Neural-network predictions for materials that may not exist (not first-principles results).

[ML-r²SCAN] Lu2AgAlTe5 [Cmc2_1, no. 36]: polaron effective mass mp* (holes) = 0.57 m_e
[ML-r2SCAN+rVV10 and r2SCAN] MgSb2S4 [R-3m, no. 166]: polaron effective mass mp* (holes) = 1.15 m_e
[ML-r²SCAN] Li3LuW3O12 [Fddd, no. 70]: polaron effective mass mp* (holes) = 12.4 m_e
[ML-r2SCAN+rVV10 and r2SCAN] Ca4OSe3 [P2/c]: polaron effective mass mp* (holes) = 1.29 m_e
[ML-r²SCAN] Ca6Hf2Cu4SnS13 [C2, no. 5]: polaron effective mass mp* (holes) = 1.95 m_e
[ML-r2SCAN+rVV10 and r2SCAN] MgCd4Te5 [P3m1, no. 156]: polaron effective mass mp* (holes) = 1.06 m_e
[ML-r²SCAN] Na2CaPuO4 [P2/m]: polaron effective mass mp* (holes) = 8.3 m_e
[ML-r²SCAN] La2YScS6 [P2_1/c, no. 14]: polaron effective mass mp* (holes) = 0.93 m_e
[ML-r2SCAN+rVV10 and r2SCAN] SrV2Se4 [Pm]: polaron effective mass mp* (holes) = 1.84 m_e
[ML-r²SCAN] YBO3 [P2_1/c, no. 14]: polaron effective mass mp* (holes) = 11.2 m_e
[ML-r²SCAN] AgCrHfS4 [P2/m, no. 10]: polaron effective mass mp* (holes) = 0.72 m_e
[ML-r2SCAN+rVV10 and r2SCAN] CdZn3S4 [P-43m, no. 215]: polaron effective mass mp* (holes) = 1.08 m_e
[ML-r²SCAN] Y3Sc2InO9 [Fddd, no. 70]: polaron effective mass mp* (holes) = 4.3 m_e
[ML-r2SCAN+rVV10 and r2SCAN] LiSrAlF6 [P-31c, no. 163]: polaron effective mass mp* (holes) = 18.0 m_e
[ML-r2SCAN+rVV10 and r2SCAN] SiTe6As4O2 [R-3m, no. 166]: polaron effective mass mp* (holes) = 0.41 m_e
[ML-r²SCAN] KAsN2 [I-42d]: polaron effective mass mp* (holes) = 2.56 m_e
[ML-r²SCAN] NaSm3GeS7 [P6_3, no. 173]: polaron effective mass mp* (holes) = 1.80 m_e
[ML-r²SCAN] PNF2 [Cmc2_1, no. 36]: polaron effective mass mp* (holes) = 9.9 m_e
[ML-r2SCAN+rVV10 and r2SCAN] CaYScSe4 [P2/m, no. 10]: polaron effective mass mp* (holes) = 0.72 m_e
[ML-r²SCAN] ZnBaS2 [Pna2_1, no. 33]: polaron effective mass mp* (holes) = 1.78 m_e
[ML-r2SCAN+rVV10 and r2SCAN] SbOF [Cc, no. 9]: polaron effective mass mp* (holes) = 5.4 m_e
[ML-r²SCAN] Zr15Si2Sn3O40 [Cmm2, no. 35]: polaron effective mass mp* (holes) = 8.6 m_e
[ML-r2SCAN+U] NaPa2UO8 [F222, no. 22]: polaron effective mass mp* (holes) = 8.3 m_e
[ML-r²SCAN] NaNi2Bi4RuIO14 [P-4, no. 81]: polaron effective mass mp* (holes) = 5.3 m_e